Formula & Space group & Theory & Predicted E$_{gap}$ [eV] \\
\hline
TaTiRbO$_{5}$ & Pnma & ML-DFT-r2SCAN & 3.7 \\
Ac2CuSe4 & P21/m & ML-r²SCAN+rVV10 & 0.0 \\